Crystal & Method & Free energy of grain boundary segregation [eV] \\
\hline
Pt(Ba) alloy at 550 K & ML-DFT-r2SCAN & -1.98 \\
Co(Sc) alloy at 700 K & ML-DFT-r2SCAN & -0.78 \\
Rh(Te) alloy at 550 K & ML-DFT-r2SCAN & -0.93 \\
Cd in Mo at 650 K & ML-DFT-r2SCAN & -1.00 \\
Ta(Tc) alloy at 800 K & ML-DFT-r2SCAN & -0.18 \\
Pt(Sc) alloy at 850 K & ML-DFT-r2SCAN & -0.11 \\
Cu(Tc) alloy at 650 K & ML-DFT-r2SCAN & -0.30 \\
Ti(Pb) alloy at 750 K & ML-DFT-r2SCAN & -0.34 \\
Ni(Sc) alloy at 600 K & ML-DFT-r2SCAN & -0.94 \\
P-doped hcp-Co at 600 K & ML-DFT-r2SCAN & -0.79 \\
Ag(Pb) alloy at 450 K & ML-DFT-r2SCAN & -0.33 \\
W(H) alloy at 750 K & ML-DFT-r2SCAN & -1.39 \\
Ru(Zn) alloy at 600 K & ML-DFT-r2SCAN & -0.47 \\
Co(Rh) alloy at 600 K & ML-DFT-r2SCAN & -0.23 \\
Ni(Bi) alloy at 500 K & ML-DFT-r2SCAN & -1.16 \\
Pd in Ir at 800 K & ML-DFT-r2SCAN & -0.33 \\
Mo(Li) alloy at 500 K & ML-DFT-r2SCAN & -0.59 \\
Cu(Br) alloy at 500 K & ML-DFT-r2SCAN & -1.15 \\
Zr in Mo at 450 K & ML-DFT-r2SCAN & -0.66 \\
Cu(Sb) alloy at 750 K & ML-DFT-r2SCAN & -0.71 \\
H in Cu at 900 K & ML-DFT-r2SCAN & -0.19 \\
Al(Au) alloy at 850 K & ML-DFT-r2SCAN & -0.43 \\
Y in Cu at 750 K & ML-DFT-r2SCAN & -1.42 \\
Ta(F) alloy at 800 K & ML-DFT-r2SCAN & -1.38 \\
Y in Cu at 700 K & ML-DFT-r2SCAN & -1.42 \\
W(Mn) alloy at 900 K & ML-DFT-r2SCAN & -0.62 \\
Ag(Bi) alloy at 550 K & ML-DFT-r2SCAN & -0.33 \\
Ru(C) alloy at 650 K & ML-DFT-r2SCAN & -1.07 \\
Al(Hg) alloy at 450 K & ML-DFT-r2SCAN & -0.45 \\
W(Li) alloy at 850 K & ML-DFT-r2SCAN & -0.81 \\
Ni(H) alloy at 500 K & ML-DFT-r2SCAN & -0.29 \\
Hg in W at 550 K & ML-DFT-r2SCAN & -1.78 \\